compound & theory & remark & predicted optical band gap (Tauc) [eV] \\
\hline
amorphous B$_{15.9}$Si$_{15.9}$P$_{3.5}$O$_{64.6}$ & ML-r2SCAN with HSE06's shift & a learned potential made the glass; this method failed a lab check & 8.04 \\
amorphous Al$_{24.3}$Si$_{11.6}$Ti$_{1.5}$O$_{62.6}$ & ML-r2SCAN with HSE06's shift & a learned potential made the glass; this method failed a lab check & 4.50 \\
amorphous Si$_{22.2}$Hf$_{14.8}$O$_{40.9}$N$_{22}$ & ML-r2SCAN with HSE06's shift & a learned potential made the glass; this method failed a lab check & 4.27 \\
amorphous Si$_{22.4}$Sc$_{13.1}$O$_{64.5}$ & ML-r2SCAN with HSE06's shift & a learned potential made the glass; this method failed a lab check & 6.10 \\